Estimates, from a fitted model

Columns: ML-estimated volume per atom [Å³/atom]; ML-estimated modulus of elasticity [GPa]
Au7H13C2I2S13, 18.1 18.0
PbSn0.57Ti0.43O3 (P4mm, No. 99), 13.3 130
DyFe4As12, 16.7 202
NaAgCO3, 12.4 46.7
NiTi(PO4)2, 11.4 161
Mg5Pd24, 15.2 146
BiMgO(PO4), 12.6 119
Mn2LiCu3O6 (Fmmm, No. 69), 10.3 114
In2Ti2O7, 11.3 232
YbAlGa3, 19.6 84
Cd8Co2SnBr2O8, 16.4 78
Ca2Ce0.95Sm0.05TaO6, 13.7 173
RbSm(MoS4)2, 26 29.0
Sr3La2PbCl2O8, 18.0 88
Ga4Te3Se3, 29 48.6
CoSbF6 (R-3, No. 148), 14.3 40.0